Output of a DFT surrogate for possibly hypothetical materials (not first-principles results):

amorphous Ge24As30Te46 by ML-r2SCAN meta-GGA (remark: a learned potential made the glass) -> static relative permittivity 21.1
amorphous Zr68Cu32 alloy by ML-r2SCAN meta-GGA (remark: a learned potential made the glass) -> gravimetric density 7.01 g/cm³
Mg4ZrN4 [P-1, no. 2], substitutional Cr impurity at the Mg site by ML-HSE06 hybrid DFT (remark: further charges may be stable) -> (0/−) acceptor level above the valence band 2.46 eV
Ca5Ta [Amm2, no. 38] by ML-r2SCAN meta-GGA -> estimated VBM–CBM gap 0.00 eV
SrC2GeAs [P2/c, no. 13] by ML-r2SCAN meta-GGA -> incompressibility 61 GPa
triclinic In4Sn3O12(001)/cubic BP(111)B junction by ML-r2SCAN+rVV10 (remark: this method failed a lab check) -> work of separation per unit area 2.51 J/m²
amorphous As57B20Al13In10 oxynitride with 62% N by ML-r2SCAN+rVV10 (remark: a learned potential made the glass) -> Young's modulus 98 GPa
CuNiP2O7 [P1] by ML-PBEsol+U -> ε(0) 8.7
KLi3Pa2Al2S9(02-3) surface [P-1, no. 2] by ML-r2SCAN+rVV10 -> ionization energy 3.90 eV
Bi32O9N27 [R-3m, no. 166] by ML-r2SCAN meta-GGA -> shear modulus 35.8 GPa
a-Hf0.93Al0.07O1.087N0.585 by ML-r2SCAN+rVV10 (remark: a learned potential made the glass) -> E_form -2.96 eV atom⁻¹
Ni3Si on a c-BN(001) substrate by ML-r2SCAN meta-GGA -> interfacial energy 4.11 J/m²